Properties predicted by machine learning for real and hypothetical materials (not calculations)

P6_3/mmc Zr(0001) on Pmc2_1 InGaN2(100) [wurtzite (11-20)] was studied in ML-r2SCAN+rVV10 with HSE06 band edges (remark: this method failed a lab check), where its Schottky barrier Φn equals -0.2 eV. I4/mcm Fe2B(101) on P42/mnm MgF2(110) was studied in ML-r2SCAN+rVV10 with HSE06 band edges (remark: this method failed a lab check), where its Schottky barrier Φn equals 2.5 eV. Pm-3m TiRu(100) on Fm-3m BaTe(100) was studied in ML-r2SCAN+rVV10 with HSE06 band edges (remark: this method failed a lab check), where its Schottky barrier Φn equals 0.3 eV. Fm-3m Ni(111) on I4/mmm RbAgO(101) was studied in ML-r2SCAN+rVV10 with HSE06 band edges (remark: this method failed a lab check), where its Schottky barrier Φn equals 1.1 eV. Within ML-r2SCAN+rVV10 with HSE06 band edges, I4/mmm ZrH2(112) on Pmn2_1 Cu2MgSiS4(110) (remark: this method failed a lab check) is found to have a Schottky barrier Φn of 1.2 eV. Im-3m Mo(110) on P2_1/c LaVO4(001) was studied in ML-r2SCAN+rVV10 with HSE06 band edges (remark: this method failed a lab check), where its Schottky barrier Φn equals 0.8 eV. Fm-3m Fe3Al(100) on C2/m Zn2V2O7(021) was studied in ML-r2SCAN+rVV10 with HSE06 band edges (remark: this method failed a lab check), where its Schottky barrier Φn equals 0.4 eV. P4/mmm FePd(100) on P3_121 BaZnO2(10-10) was studied in ML-r2SCAN+rVV10 with HSE06 band edges (remark: this method failed a lab check), where its Schottky barrier Φn equals 1.2 eV. Within ML-r2SCAN+rVV10 with HSE06 band edges, Fm-3m LaTe(100) on P2/c MgWO4(010) (remark: this method failed a lab check) is found to have a Schottky barrier Φn of 0.3 eV. Within ML-r2SCAN+rVV10 with HSE06 band edges, Fm-3m Co2FeAl(100) on Fm-3m BaTe(100) (remark: this method failed a lab check) is found to have a Schottky barrier Φn of 0.2 eV. Within ML-r2SCAN+rVV10 with HSE06 band edges, Im-3m Na(110) on Pnma GdAlO3(100) (remark: this method failed a lab check; 4f levels left out) is found to have a Schottky barrier Φn of 2.1 eV. Fm-3m Pd(100) on P63/mmc YCuO2(11-20) was studied in ML-r2SCAN+rVV10 with HSE06 band edges (remark: this method failed a lab check), where its Schottky barrier Φn equals 2.6 eV. Pm-3m YAg(100) on P6_3/mmc MoTe2(0001) was studied in ML-r2SCAN+rVV10 with HSE06 band edges (remark: this method failed a lab check), where its Schottky barrier Φn equals 0.4 eV. Pm-3m Ti3AlC(100) on P6_3mc AlN(10-10), fit 3 was studied in ML-r2SCAN+rVV10 with HSE06 band edges (remark: this method failed a lab check), where its Schottky barrier Φn equals 2.5 eV. Pmmn TaNi3(001) on C2/c Y2SiO5(10-1) was studied in ML-r2SCAN+rVV10 with HSE06 band edges (remark: this method failed a lab check), where its Schottky barrier Φn equals 2.3 eV. Pmmn Cu3Ge(001) on Fm-3m KCl(100) was studied in ML-r2SCAN+rVV10 with HSE06 band edges (remark: this method failed a lab check), where its Schottky barrier Φn equals 3.0 eV.